Surrogate-model predictions

* Rh(111) [Fm-3m]/ZnSb₂O₆(100) [P4₂/mnm] stack: surrogate r²SCAN+rVV10 (remark: this method failed a lab check: work of separation) work of separation (WoS) 1.87 J/m2
* Yb(110) [Fm-3m]/TiTc(110) [Pm-3m] stack: surrogate r²SCAN+rVV10 work of separation (WoS) 2.07 J/m2